crystal	space group	case	functional	result
LiCu3Ti2O6	P21	temperature: 300	ML-r²SCAN	κL (avg., isotopically pure, 300 K, r2SCAN-BTE) 4.5 W/(m K)
cubic Ga7AlAs8	F-43m	-	ML-r2SCAN+rVV10	mean linear CTE at room temperature 5.9 10⁻⁶/K